Wherever a method is named below, the value is a machine-learned estimate of what it would give, not a calculation or measurement. Some random noise has been added.

For the Ag interstitial with substitutional P on the O site as its nearest neighbour in monoclinic HfO2, the ML-HSE06 pair binding energy (neutral charge states, negative if unbound) is 3.9 eV.
The short answer is that the ML-HSE06 binding energy (drop in energy from two distant neutral defects to one neutral pair) for HfO2 (Pca21) with a single Si atom replacing O sitting right next to interstitial Na is 2.1 eV.
The entry for a complex of an adsorbed Li atom and substitutional Br on the Se site at nearest-neighbour separation in monolayer MoSe2 records the ML-HSE06 neutral complex binding energy as 0.7 eV.
Within the ML-HSE06 approximation, the binding energy (neutral pair relative to its separate neutral parts, positive if bound) for the 1NN complex of a vacancy on the S sublattice with one La atom in place of a host Mo atom in monolayer MoS2 takes the value 2.55 eV.
Entry for the nearest-neighbour configuration of S at an interstitial site and a single Ni atom replacing Hf in polar orthorhombic HfO2: ML-HSE06 neutral binding energy (referenced to the two isolated neutral defects, positive if pairing is favoured) = 3.44 eV.
The short answer is that the ML-HSE06 pair dissociation energy (energy needed to split the neutral pair into isolated neutral defects) for one B atom adsorbed on the sheet in the first coordination shell of substitutional Si on the Te site in monolayer MoTe2 is 1.1 eV.
The entry for quartz-type GeO2 containing the Pt-on-Ge substitution and the Ga-on-Ge substitution as nearest neighbours records the ML-HSE06 binding energy (neutral pair relative to its separate neutral parts, positive if bound) as 1.6 eV.
